Surrogate-model predictions

With estimated r²SCAN+rVV10, we obtain for chromium tetraboride (001) on SrPd2(111) an ideal work of separation of 2.48 J/m^2. Calculations on titanium aluminide (101) on ZrPtGe(101) with estimated r²SCAN+rVV10 yield an ideal work of separation of 3.39 J/m^2. With estimated r²SCAN+rVV10, we obtain for dititanium oxide (0001) on Bi4Se3(0001) an ideal work of separation of 2.85 J/m^2. Calculations on TaRu(111) on silver gallium selenide (110) with estimated r²SCAN+rVV10 (remark: this method failed a lab check: work of separation) yield an ideal work of separation of 2.54 J/m^2. Calculations on Ta3B2(100) on ScAlN2(100) [wurtzite (11-20)] with estimated r²SCAN+rVV10 (remark: this method failed a lab check: work of separation) yield an ideal work of separation of 2.55 J/m^2. Calculations on YGe(001) on magnesium diboride (10-11) with estimated r²SCAN+rVV10 yield an ideal work of separation of 1.73 J/m^2. Calculations on yttrium diboride (10-11) on potassium bromide (100) with estimated r²SCAN+rVV10 (remark: this method failed a lab check: work of separation) yield an ideal work of separation of 0.45 J/m^2. Calculations on Fm-3m ZrN(100) on P63/mmc PtSn(10-11) with estimated r²SCAN+rVV10 yield an ideal work of separation of 2.47 J/m^2. With estimated r²SCAN+rVV10, we obtain for copper germanium telluride (010) on lanthanum monotelluride (100) an ideal work of separation of 0.97 J/m^2. With estimated r²SCAN+rVV10, we obtain for copper(111) on lead selenide (100) (remark: this method failed a lab check: work of separation) an ideal work of separation of 1.34 J/m^2. With estimated r²SCAN+rVV10, we obtain for ScRh3(111) on palladium tetrafluoride (100) (remark: this method failed a lab check: work of separation) an ideal work of separation of 4.86 J/m^2. With estimated r²SCAN+rVV10, we obtain for rhodium(110) on Ca2AsI(0001) (remark: this method failed a lab check: work of separation) an ideal work of separation of 0.91 J/m^2. Calculations on aluminum diboride (0001) on hexagonal niobium nitride (10-11) with estimated r²SCAN+rVV10 yield an ideal work of separation of 4.12 J/m^2. With estimated r²SCAN+rVV10, we obtain for platinum manganese (001) on PtIn2(111) an ideal work of separation of 2.52 J/m^2. With estimated r²SCAN+rVV10, we obtain for titanium dioxide (100) (P4_2/mnm) on scandium phosphate (110) an ideal work of separation of 1.42 J/m^2. With estimated r²SCAN+rVV10, we obtain for Fm-3m TiN(100) on P63/mmc TaS2(0001) an ideal work of separation of 1.68 J/m^2. With estimated r²SCAN+rVV10, we obtain for indium fluoride (01-12) on sodium nitrate (10-11) an ideal work of separation of 0.74 J/m^2. With estimated r²SCAN+rVV10, we obtain for barium germanate (001) on SrAgP(10-12) an ideal work of separation of 1.14 J/m^2. Calculations on Cmcm VB(010) on Cmcm V2B3(010) with estimated r²SCAN+rVV10 yield an ideal work of separation of 8.33 J/m^2. With estimated r²SCAN+rVV10, we obtain for Ta2AlC(0001) on boron subphosphide (01-12) (remark: this method failed a lab check: work of separation) an ideal work of separation of 4.88 J/m^2. Calculations on hafnium digermanide (010) on cesium bromide (100) with estimated r²SCAN+rVV10 (remark: this method failed a lab check: work of separation) yield an ideal work of separation of 0.27 J/m^2. With estimated r²SCAN+rVV10, we obtain for I4/mmm MoSi2(110) on Pmn21 Ag3AsS4(010) (remark: this method failed a lab check: work of separation) an ideal work of separation of 1.52 J/m^2. Calculations on platinum(100) on Pt3Ge2(001) with estimated r²SCAN+rVV10 yield an ideal work of separation of 3.32 J/m^2. Calculations on scandium(III) sulfide (001) on potassium oxide (111) with estimated r²SCAN+rVV10 yield an ideal work of separation of 1.12 J/m^2.